Properties predicted by machine learning for materials that may not exist

| Formula | Space group | Functional | Surface energy [J/m²] |
|---|---|---|---|
| (221)-oriented Nb2HfGe2 surface | P4/mbm | ML-r2SCAN meta-GGA | 1.97 |